compound, functional, remark, formation energy [eV atom⁻¹]
amorphous Ga34Ge29Te32Se5, ML-r²SCAN+D3, a learned potential made the glass, -0.19
Y0.53Si0.39La0.08O1.45N0.16 glass, ML-DFT-r2SCAN, a learned potential made the glass, -3.27
amorphous As25Se64Ga11, ML-r²SCAN+D3, a learned potential made the glass, -0.14
S61As16Sb14Se9 glass, ML-r²SCAN+D3, a learned potential made the glass, -0.06
Ga0.58Al0.36Ti0.06O1.09N0.29 glass, ML-DFT-r2SCAN, a learned potential made the glass, -2.24
amorphous Ge31Sb13Se56, ML-r²SCAN+D3, a learned potential made the glass, -0.16
amorphous As44Y29Al20La7 oxynitride with 25% N, ML-DFT-r2SCAN, a learned potential made the glass, -2.44
amorphous Si74Mg26 oxynitride with 39% N, ML-DFT-r2SCAN, a learned potential made the glass, -2.13
SiO2-Ta2O5 glass (molar ratio 83.7:16.3), ML-DFT-r2SCAN, a learned potential made the glass, -2.92
S52Sb23Te22Si3 glass, ML-r²SCAN+D3, a learned potential made the glass, -0.12
Si0.7Y0.3O1.17N0.45 glass, ML-DFT-r2SCAN, a learned potential made the glass, -2.60
SrO-SiO2-MgO glass (molar ratio 55:33:12), ML-DFT-r2SCAN, a learned potential made the glass, -3.15
amorphous As50Al29Ta21 oxide, ML-DFT-r2SCAN, a learned potential made the glass, -2.50
GeO2-La2O3-SrO glass (molar ratio 90.2:3.6:6.2), ML-DFT-r2SCAN, a learned potential made the glass, -2.25
SiO2-Al2O3-TiO2 glass (molar ratio 64.6:26.6:8.9), ML-DFT-r2SCAN, a learned potential made the glass, -3.00
amorphous Al59Y41 oxide, ML-DFT-r2SCAN, a learned potential made the glass, -3.39
amorphous Al60Y24Ta16 oxide, ML-DFT-r2SCAN, a learned potential made the glass, -3.26
amorphous Si80Sc15Y5 oxide, ML-DFT-r2SCAN, a learned potential made the glass, -3.05
S40As25Se22Ge13 glass, ML-r²SCAN+D3, a learned potential made the glass, -0.12
As54Te35Se11 glass, ML-r²SCAN+D3, a learned potential made the glass, 0.10
Se44Ge24Te24Ga8 glass, ML-r²SCAN+D3, a learned potential made the glass, -0.17
Se77Sb14Ge9 glass, ML-r²SCAN+D3, a learned potential made the glass, -0.07
Si41Se41Ga18 glass, ML-r²SCAN+D3, a learned potential made the glass, -0.29
S58Sb21Te16As5 glass, ML-r²SCAN+D3, a learned potential made the glass, -0.06